Surrogate-model predictions

With ML-predicted r²SCAN+rVV10, we obtain for Cu₃Al(001) on a VNi₃(101) substrate a work of separation of 3.98 J/m².
With ML-predicted r²SCAN+rVV10, we obtain for Pm-3m LaSn3(110) on Pm-3m CoAl(110) a work of separation of 2.31 J/m².
With ML-predicted r²SCAN+rVV10, we obtain for Pnma Pd3B(001) on P21/c MoO2(100) a work of separation of 1.49 J/m².
Calculations on Im-3m Ta(110) on Cmcm HfGe2(010) with ML-predicted r²SCAN+rVV10 yield a work of separation of 4.52 J/m².
Calculations on AlGaN₂(010) [wurtzite (10-10)] on a ZnO₂H₂(001) substrate with ML-predicted r²SCAN+rVV10 yield a work of separation of 1.89 J/m².
With ML-predicted r²SCAN+rVV10, we obtain for titanium diboride (0001) on a cobalt monosilicide (111) substrate a work of separation of 5.37 J/m².
Calculations on titanium aluminum carbide 312 (0001) on a calcium zirconate (100) substrate with ML-predicted r²SCAN+rVV10 (remark: this method failed a lab check: work of separation) yield a work of separation of 2.46 J/m².
With ML-predicted r²SCAN+rVV10, we obtain for molybdenum(110) on a lithium zinc phosphide (110) substrate (remark: this method failed a lab check: work of separation) a work of separation of 2.59 J/m².
Calculations on iridium(111) in contact with boron nitride (0001) (layered boron nitride structure) with ML-predicted r²SCAN+rVV10 (remark: this method failed its lab check) yield a work of separation of 0.44 J/m².
With ML-predicted r²SCAN+rVV10, we obtain for LiGa(100) on a cobalt distannide (110) substrate a work of separation of 1.68 J/m².
Calculations on Co₂MnSi(110) on a barium oxide (100) substrate with ML-predicted r²SCAN+rVV10 (remark: this method failed a lab check: work of separation) yield a work of separation of 0.8 J/m².
With ML-predicted r²SCAN+rVV10, we obtain for Fd-3m TiW(110) [bcc (110)] on I-42d AgGaTe2(101) (remark: this method failed a lab check: work of separation) a work of separation of 2.27 J/m².